{"compound": "lanthanum yttrium selenide (LaY₂Se₄)", "space_group": "Cmcm", "method": "ML-r²SCAN+rVV10", "formation energy [eV per atom]": -2.2}
{"compound": "intermetallic LaPdAg₂(101) surface", "space_group": "P4/nmm", "method": "ML-r²SCAN+rVV10", "work function [eV]": 3.6}
{"compound": "Zr11O18", "space_group": "P1", "system": "(101) surface", "method": "ML-r²SCAN", "surface energy per unit area [J m-2]": 1.3}
{"compound": "Ca10Y3Ag3Sn7Te13", "space_group": "P-1", "method": "ML-r²SCAN", "conduction-band effective mass [mₑ]": 0.3}
{"compound": "C10H12F2CuO6", "space_group": "C2/c", "method": "ML-r²SCAN+rVV10", "predicted energy gap [eV]": 1.8}
{"compound": "vanadium tungsten oxide (V₂W₂O₁₁)", "space_group": "P2₁/c", "system": "W–V exchange defect, charge: 0", "method": "ML-r²SCAN+U", "energy required to interchange two atoms on nearby lattice sites [eV]": 0.5}
{"compound": "Na2NiF4", "space_group": "P21/c", "system": "(100) surface, from the bulk band edges", "method": "ML-HSE", "ionization potential [eV]": 7.0}
{"compound": "LaCu4Ni", "space_group": "F-43m", "system": "(210) surface", "method": "ML-r²SCAN", "surface energy per unit area [J m-2]": 1.3}
{"compound": "thorium selenide (ThSe₂)", "space_group": "P3̄m1", "system": "H interstitial (Hᵢ), in the growth that favours it most", "method": "ML-r²SCAN with HSE06 band edges", "remark": "further charges may be stable", "defect formation enthalpy with the Fermi energy at midgap [eV]": 1.5}
{"compound": "Au(111) contact to ZrS₂(0001)", "method": "ML-r²SCAN+rVV10 with HSE06 band edges", "remark": "this method failed a lab check", "n-type barrier height [eV]": 0.3}
{"compound": "rubidium sodium silver oxide (RbNa₂AgO₂)", "space_group": "Pnnm", "system": "at 300 K", "method": "ML-r²SCAN", "isotope-pure lattice thermal conductivity (LTC) [W/mK]": 2.0}
{"compound": "amorphous As41Sb13Se46", "method": "an ML model of a learned potential", "dens. [g/cc]": 4.6}
{"compound": "Mn₃AsPo₂(101̄1) surface", "space_group": "P6₃/mmc", "method": "ML-r²SCAN", "work function [eV]": 4.4}
{"compound": "Ca dissolved in Al at 400 K", "method": "ML-r²SCAN", "segregation free energy at grain boundaries (ΔF_seg) [eV]": -1.1}
{"compound": "intermetallic TaCo₃Zn₂", "space_group": "Cmmm", "system": "neutral Co vacancy (V_{Co}), Co-rich", "method": "ML-r²SCAN", "formation enthalpy [eV]": 1.2}
{"compound": "Sc", "space_group": "P6₃/mmc", "system": "dilute Mg impurity", "method": "ML-r²SCAN", "solution energy referenced to the solute's elemental chemical potential [eV]": 0.0}
{"compound": "GeN4", "space_group": "P3m1", "system": "(10-10) surface", "method": "ML-r²SCAN", "surface energy per unit area [J m-2]": 0.2}
{"compound": "rhodium indium antimonide (Rh₇InSb₂)", "space_group": "I4/mmm", "method": "ML-r²SCAN", "plasma frequency ωp [eV]": 3.4}
{"compound": "intermetallic CuFe(102) surface", "space_group": "P4/nmm", "method": "ML-r²SCAN", "work function [eV]": 4.7}
{"compound": "rhodium bismuth antimonide (Rh₄Bi₃Sb)", "space_group": "Pmm2", "system": "(010) surface plane", "method": "ML-r²SCAN", "surface energy per unit area [J m-2]": 1.0}
{"compound": "silver zinc tin sulfide (Ag₂ZnSnS₄)", "space_group": "I4̄2m", "system": "neutral Ag vacancy (V_{Ag}), Ag-rich", "method": "ML-r²SCAN", "formation enthalpy [eV]": 0.7}
{"compound": "SiO₂/HfO₂ (amorphous, oxide dipole layer with Sb/Ca = 50/50)", "method": "ML-r²SCAN", "remark": "a learned potential made the glass; this method failed a lab check; the HfO2 is largely crystalline", "change in threshold voltage [V]": -0.56}
{"compound": "amorphous aluminum silicon zirconium oxide (Si/(Al+Si+Zr) = 0.3, Zr/(Al+Si+Zr) = 0.18)", "method": "ML-r²SCAN+rVV10", "remark": "a learned potential made the glass", "energy of formation [eV per atom]": -3.2}
{"compound": "Sr2MnGe2OS6", "space_group": "P-421m", "method": "ML-r²SCAN", "conduction-band effective mass [mₑ]": 0.9}
{"compound": "Si₁₀H₈N₁₂O₂Ca₂", "space_group": "P1̄", "method": "ML-r²SCAN+rVV10", "predicted energy gap [eV]": 4.7}
{"compound": "cadmium iron tungsten oxide (CdFeW₂O₄)", "space_group": "I4̄", "method": "ML-r²SCAN+U", "K0 [GPa]": 159}
{"compound": "BaPd6Sb", "space_group": "P4/mmm", "system": "(111) surface", "method": "ML-r²SCAN", "work function [eV]": 3.6}
{"compound": "samarium manganese gallium sulfide (Sm₃MnGaS₇)", "space_group": "P6₃", "system": "(101̄0) surface plane, from the bulk band edges", "method": "ML-r²SCAN", "remark": "4f levels left out", "ionization potential [eV]": 5.2}
{"compound": "BeTi/amorphous HfSiO₄ stack, with 7 O/nm² at the interface", "method": "ML-r²SCAN", "remark": "a learned potential made the glass", "work per unit area to separate the interface without relaxation [J m-2]": 2.1}
{"compound": "sodium lithium fluoride (NaLiF₂)", "space_group": "R3̄m", "system": "(0001) surface plane", "method": "ML-r²SCAN", "surface energy per unit area [J m-2]": 0.5}
{"compound": "arsenic in hexagonal close-packed cobalt at 550 K", "method": "ML-r²SCAN", "segregation free energy at grain boundaries (ΔF_seg) [eV]": -0.5}
{"compound": "magnesium zinc beryllium sulfide (Mg₄ZnBe₃S₈)", "space_group": "C2", "method": "ML-r²SCAN+rVV10", "K0 [GPa]": 74}